Surrogate-model predictions

Im-3m Cr(111) on R-3m Ca2AsI(0001); surrogate r2SCAN+rVV10 (remark: this method failed a lab check: work of separation); work of separation per unit area 0.46 J/m2
Chevrel-phase Mo3Te4(10-11) deposited on bct In(001); surrogate r2SCAN+rVV10; work of separation per unit area 0.85 J/m2
cubic MgAl2O4(111) deposited on orthorhombic SiS2(100); surrogate r2SCAN+rVV10; work of separation per unit area 0.39 J/m2
P-421c Pd4Se(110) on Pm-3m NdCd(100); surrogate r2SCAN+rVV10; work of separation per unit area 4.11 J/m2
Fm-3m Co(100) on P-43m Cu3VSe4(100); surrogate r2SCAN+rVV10 (remark: this method failed a lab check: work of separation); work of separation per unit area 1.44 J/m2
bcc Cr(110) deposited on rhombohedral Sb(0001); surrogate r2SCAN+rVV10; work of separation per unit area 1.6 J/m2
P-3m1 Sb2Te(0001) on P213 CoSi(110); surrogate r2SCAN+rVV10; work of separation per unit area 0.85 J/m2
C2/m Ni3Sn4(001) on Fm-3m PbTe(100); surrogate r2SCAN+rVV10 (remark: this method failed a lab check: work of separation); work of separation per unit area 0.87 J/m2
cubic CsPbF3(110) deposited on rhombohedral KDyS2(10-14); surrogate r2SCAN+rVV10; work of separation per unit area 0.59 J/m2
cubic YSe(100) deposited on orthorhombic Y3Ge5(010); surrogate r2SCAN+rVV10; work of separation per unit area 1.2 J/m2
Re(0001) on VSi2(11−21) (C40 structure); surrogate r2SCAN+rVV10 (remark: this method has passed no lab check, and failed one on pairs that react); interface separation energy 4.52 J/m2
orthorhombic HfSi(001) deposited on tetragonal TaTe4(100); surrogate r2SCAN+rVV10; work of separation per unit area 1.04 J/m2
hexagonal Hf(10-10) deposited on cubic PtAl(100); surrogate r2SCAN+rVV10; work of separation per unit area 3.58 J/m2
α-Al(100) deposited on cubic SrSe(100); surrogate r2SCAN+rVV10 (remark: this method failed a lab check: work of separation); work of separation per unit area 0.54 J/m2
P63/mmc Ti2GaN(0001) on P21/c Ca3WO6(001); surrogate r2SCAN+rVV10 (remark: this method failed a lab check: work of separation); work of separation per unit area 2.56 J/m2
Pm-3m PrMg(100) on Pnma Sr2Si(001); surrogate r2SCAN+rVV10 (remark: this method failed a lab check: work of separation); work of separation per unit area 1.11 J/m2
P3121 GeO2(01-11) on Pnnm FeP2(010); surrogate r2SCAN+rVV10; work of separation per unit area 1.52 J/m2
tetragonal Mn2Au(001) deposited on monoclinic Ba3P14(010); surrogate r2SCAN+rVV10 (remark: this method failed a lab check: work of separation); work of separation per unit area 2.11 J/m2
P-31m Li2ZrF6(10-10) on R-3m AgInO2(01-12); surrogate r2SCAN+rVV10; work of separation per unit area 0.43 J/m2
face-centered cubic Au(100) deposited on cubic Mo3Si(110); surrogate r2SCAN+rVV10; work of separation per unit area 3.59 J/m2
tetragonal TiAl3(001) deposited on orthorhombic CaZrO3(100); surrogate r2SCAN+rVV10 (remark: this method failed a lab check: work of separation); work of separation per unit area 1.75 J/m2
NiAl(110) on Nb2C(01−11) (anti-CdI2 structure); surrogate r2SCAN+rVV10 (remark: this method has passed no lab check, and failed one on pairs that react); interface separation energy 3.24 J/m2
Fm-3m LaSb(100) on Immm Na2PtO2(010); surrogate r2SCAN+rVV10 (remark: this method failed a lab check: work of separation); work of separation per unit area 0.92 J/m2
rhombohedral Ti5Al2C3(0001) deposited on Mn5Si3-type Y5Si3(0001); surrogate r2SCAN+rVV10; work of separation per unit area 2.97 J/m2
cubic ScPt3(111) deposited on trigonal GeO2(10-10); surrogate r2SCAN+rVV10 (remark: this method failed a lab check: work of separation); work of separation per unit area 3.06 J/m2
orthorhombic BaZnF4(010) deposited on cubic K2SnCl6(110); surrogate r2SCAN+rVV10; work of separation per unit area 0.2 J/m2
t-ZrO2(100) deposited on cubic BaO(100); surrogate r2SCAN+rVV10; work of separation per unit area 1.04 J/m2
body-centered cubic Li(110) deposited on cubic YZn(100); surrogate r2SCAN+rVV10; work of separation per unit area 1.7 J/m2
orthorhombic Ag3Sn(001) deposited on cubic VN(100); surrogate r2SCAN+rVV10; work of separation per unit area 1.09 J/m2
cubic NbC(100) deposited on rhombohedral Ti8C5(01-12); surrogate r2SCAN+rVV10; work of separation per unit area 4.24 J/m2
Cu3Au-type HfIr3(100) deposited on tetragonal BaMoO4(001); surrogate r2SCAN+rVV10 (remark: this method failed a lab check: work of separation); work of separation per unit area 1.97 J/m2
cubic FeNi3(111) deposited on trigonal NiTe2(0001); surrogate r2SCAN+rVV10; work of separation per unit area 2.15 J/m2